# Surrogate-model predictions for known or invented materials (not first-principles results)

At the ML-r2SCAN+rVV10 with HSE06 band edges level, R-3m PtCoO2(0001) on F-43m ZnTe(110) (remark: this method failed a lab check) shows an electron barrier of 0.9 eV. According to ML-r2SCAN+rVV10 with HSE06 band edges, Im-3m Ta(110) on P63mc CdBr2(0001) [4H polytype] (remark: this method failed a lab check) has an electron barrier of 0.3 eV. According to ML-r2SCAN+rVV10 with HSE06 band edges, TaSi2(10-10) [P6_422] deposited on InGaP2(112) [P-4m2] [zincblende (110)] (remark: this method failed a lab check) has an electron barrier of 1.0 eV. According to ML-r2SCAN+rVV10 with HSE06 band edges, R-3m Bi(01-12) on C2/m Lu2Si2O7(110) (remark: this method failed a lab check) has an electron barrier of 2.7 eV. At the ML-r2SCAN+rVV10 with HSE06 band edges level, Nb(110) [Im-3m] deposited on KLaO2(0001) [R-3m] (remark: this method failed a lab check) shows an electron barrier of 4.4 eV. At the ML-r2SCAN+rVV10 with HSE06 band edges level, Cu(111) [Fm-3m] deposited on Ag2GeO3(011) [P2_12_12_1] (remark: this method failed a lab check) shows an electron barrier of 0.1 eV. At the ML-r2SCAN+rVV10 with HSE06 band edges level, Lu(0001) [P6_3/mmc] deposited on Al2TiO5(010) [Cmcm] (remark: this method failed a lab check) shows an electron barrier of 0.4 eV. According to ML-r2SCAN+rVV10 with HSE06 band edges, WB2(0001) [P6_3/mmc] deposited on CuInSe2(103) [I-42d] (remark: this method failed a lab check) has an electron barrier of 0.0 eV. According to ML-r2SCAN+rVV10 with HSE06 band edges, Pd3S(110) [Cmcm] deposited on InGaSb2(100) [P-4m2] [zincblende (110)] (remark: this method failed a lab check) has an electron barrier of 0.1 eV. At the ML-r2SCAN+rVV10 with HSE06 band edges level, Y3Ge4(001) [Cmcm] deposited on MgAl2C2(10-11) [P-3m1] (remark: this method failed a lab check) shows an electron barrier of 1.6 eV. At the ML-r2SCAN+rVV10 with HSE06 band edges level, Pt(110) [Fm-3m] deposited on Te3SeO8(001) [P-1] (remark: this method failed a lab check) shows an electron barrier of 1.7 eV. At the ML-r2SCAN+rVV10 with HSE06 band edges level, Cmcm ScGe(010) on P-3m1 La2O3(0001) (remark: this method failed a lab check) shows an electron barrier of 1.2 eV.